Estimates from a network trained on simulations for possibly hypothetical materials.

We ran ML-r2SCAN on a-WAl (atomic ratio W:Al = 52:48) (remark: a learned potential made the glass) and found that its energy of formation ΔEf is 0.14 eV per atom.

When Sn_As in potassium hexafluoroarsenate(V) (R-3m) is calculated with ML-DD-RSH-CAM (remark: further charges may be stable), the acceptor ionization energy (0/−) is 5.49 eV.